Estimates, from a fitted model

For each compound: ML-estimated heat conductivity [W/mK]; ML-estimated melting temperature [kelvin]
CaCl | 32 1200
Ga3SbO7 | 7.8 1800
ZnIn$_{1.6}$Ga$_{0.4}$Te$_{4}$ | 1.7 1100
RbZnI$_{3}$ | 0.45 650
KSbSe3 | 0.9 730
InSnSe$_{3}$ | 0.9 960
CrBaLi$_{3}$ | 2.2 670
CeFe4N12 | 13 1200
AgBiO$_{2}$ | 1.8 1200
Ca2.958Mn0.0021Al1.94Fe0.099Cu0.0009Si3O12 | 7.2 1900
Al$_{0.83}$Ga$_{0.17}$N | 24 2500
Ni$_{0.0297}$Pd$_{0.0003}$As$_{1.94}$Te$_{2.94}$ | 1.1 670
Ce$_{3}$Sb$_{5}$Pt | 2.1 1700
Sr$_{3}$Zr$_{2}$Se$_{7}$ | 0.9 1700
Cd$_{2}$Sn | 38 520
La3ScSb5 | 9 1800